At the ML-r2SCAN+rVV10 with HSE06 band edges level, Ta2Si(101) [I4/mcm]/AlNbO4(001) [C2/m] (remark: this method failed a lab check) shows an electron barrier of 0.5 eV.
At the ML-r2SCAN+rVV10 with HSE06 band edges level, NbAs(001) [I41md]/CaGe2O5(010) [P-1] (remark: this method failed a lab check) shows an electron barrier of 0.6 eV.
According to ML-r2SCAN+rVV10 with HSE06 band edges, AuSn4(001) [Ccce]/SmSI(0001) [R-3m] (remark: this method failed a lab check; 4f levels left out) has an electron barrier of 0.7 eV.
According to ML-r2SCAN+rVV10 with HSE06 band edges, Pd3Te2(010) [Cmcm]/GeSe(001) [Pnma] (remark: this method failed a lab check) has an electron barrier of 1.0 eV.
At the ML-r2SCAN+rVV10 with HSE06 band edges level, Re(10-10) [P63/mmc]/BaSrTi2O6(110) [I4mm] [perovskite (100)] (remark: this method failed a lab check) shows an electron barrier of 0.3 eV.
At the ML-r2SCAN+rVV10 with HSE06 band edges level, TiC(100) [Fm-3m]/K2Te(110) [Fm-3m] (remark: this method failed a lab check) shows an electron barrier of 1.5 eV.
At the ML-r2SCAN+rVV10 with HSE06 band edges level, TiSi2(010) [Cmcm]/In4Sn3O12(001) [P-1] (remark: this method failed a lab check) shows an electron barrier of -0.6 eV.
At the ML-r2SCAN+rVV10 with HSE06 band edges level, Cu(110) [Fm-3m]/Ag2ZnSnS4(001) [I-42m] (remark: this method failed a lab check) shows an electron barrier of 0.2 eV.
At the ML-r2SCAN+rVV10 with HSE06 band edges level, CuS2(100) [Pa-3]/AlNbO4(001) [C2/m] (remark: this method failed a lab check) shows an electron barrier of 2.2 eV.
At the ML-r2SCAN+rVV10 with HSE06 band edges level, Ca(100) [Fm-3m]/Ba2ZnN2(001) [I4/mmm] (remark: this method failed a lab check) shows an electron barrier of 0.1 eV.
At the ML-r2SCAN+rVV10 with HSE06 band edges level, NdSb(100) [Fm-3m]/Al4C3(0001) [R-3m] (remark: this method failed a lab check; 4f levels left out) shows an electron barrier of 1.0 eV.
At the ML-r2SCAN+rVV10 with HSE06 band edges level, HfC(100) [Fm-3m]/InSbS3(001) [Pnma] (remark: this method failed a lab check) shows an electron barrier of 0.3 eV.
According to ML-r2SCAN+rVV10 with HSE06 band edges, MoSi2(001) [I4/mmm]/PdP2O6(210) [Pmna] (remark: this method failed a lab check) has an electron barrier of 2.4 eV.
At the ML-r2SCAN+rVV10 with HSE06 band edges level, Co(10-11) [P63/mmc]/Ca2Nb2O7(110) [Fd-3m] (remark: this method failed a lab check) shows an electron barrier of 0.8 eV.
According to ML-r2SCAN+rVV10 with HSE06 band edges, Nb(110) [Im-3m]/TaON(100) [P21/c], lattice match 2 (remark: this method failed a lab check) has an electron barrier of 0.3 eV.
At the ML-r2SCAN+rVV10 with HSE06 band edges level, PtTe2(0001) [P-3m1]/RuSi(100) [P213] (remark: this method failed a lab check) shows an electron barrier of 0.4 eV.
At the ML-r2SCAN+rVV10 with HSE06 band edges level, CuS(0001) [P63/mmc]/AgScSe2(10-10) [P-3m1] (remark: this method failed a lab check) shows an electron barrier of 0.6 eV.
According to ML-r2SCAN+rVV10 with HSE06 band edges, CoB(001) [Pnma]/LaAsTe(001) [Pnma] (remark: this method failed a lab check) has an electron barrier of 0.1 eV.
At the ML-r2SCAN+rVV10 with HSE06 band edges level, C2/m Hf2Te(001) on I4/mmm Sr3Ti2O7(001) (remark: this method failed a lab check) shows an electron barrier of 0.0 eV.
At the ML-r2SCAN+rVV10 with HSE06 band edges level, Ti3SiC2(0001) [P63/mmc]/SrZrO3(100) [Pm-3m] (remark: this method failed a lab check) shows an electron barrier of 0.5 eV.
At the ML-r2SCAN+rVV10 with HSE06 band edges level, Al(100) [Fm-3m]/NbO2(100) [I41/a] (remark: this method failed a lab check) shows an electron barrier of 0.4 eV.
At the ML-r2SCAN+rVV10 with HSE06 band edges level, PtCoO2(11-20) [R-3m]/AlGaN2(010) [Pmc21] [wurtzite (10-10)] (remark: this method failed a lab check) shows an electron barrier of 2.5 eV.
At the ML-r2SCAN+rVV10 with HSE06 band edges level, MoO2(010) [P21/c]/AlGaN2(010) [Pmc21] [wurtzite (10-10)], lattice match 4 (remark: this method failed a lab check) shows an electron barrier of 2.3 eV.
At the ML-r2SCAN+rVV10 with HSE06 band edges level, TiAl3(101) [I4/mmm]/AlN(11-20) [P63mc], lattice match 4 (remark: this method failed a lab check) shows an electron barrier of 2.4 eV.
At the ML-r2SCAN+rVV10 with HSE06 band edges level, Cu(100) [Fm-3m]/B6As(01-12) [R-3m] (remark: this method failed a lab check) shows an electron barrier of 1.5 eV.
At the ML-r2SCAN+rVV10 with HSE06 band edges level, MoP(10-10) [P-6m2]/AlGaN2(010) [Pmc21] [wurtzite (10-10)] (remark: this method failed a lab check) shows an electron barrier of 1.5 eV.
At the ML-r2SCAN+rVV10 with HSE06 band edges level, Co2Si(001) [Pnma]/BeS(110) [F-43m] (remark: this method failed a lab check) shows an electron barrier of 1.8 eV.
According to ML-r2SCAN+rVV10 with HSE06 band edges, MoSi2(001) [I4/mmm]/BaSnO3(100) [Pm-3m] (remark: this method failed a lab check) has an electron barrier of -0.5 eV.
At the ML-r2SCAN+rVV10 with HSE06 band edges level, TiAl3(001) [I4/mmm]/AlInP2(100) [P-4m2] [zincblende (110)] (remark: this method failed a lab check) shows an electron barrier of 0.9 eV.
At the ML-r2SCAN+rVV10 with HSE06 band edges level, Pr(0001) [P63/mmc]/CaCl2(010) [Pnnm] (remark: this method failed a lab check; 4f levels left out) shows an electron barrier of 1.8 eV.
At the ML-r2SCAN+rVV10 with HSE06 band edges level, Co2Al9(001) [P21/c]/CaMg2Bi2(0001) [P-3m1] (remark: this method failed a lab check) shows an electron barrier of 0.7 eV.
At the ML-r2SCAN+rVV10 with HSE06 band edges level, Ni3Si(110) [Pm-3m]/Ag2ZnSiS4(010) [Pc] (remark: this method failed a lab check) shows an electron barrier of 1.5 eV.